Machine-learning estimates, not calculations

| crystal | symmetry | system | functional | binding energy (positive if they attract) (Lu_Hf(0) + Sc_Hf(0) → Lu_Hf–Sc_Hf(0)) [eV] |
|---|---|---|---|---|
| hafnium dioxide | Pca2_1 | defect pair of substitutional Sc on the Hf site and substitutional Lu on the Hf site | ML-estimated HSE06 | 0.83 |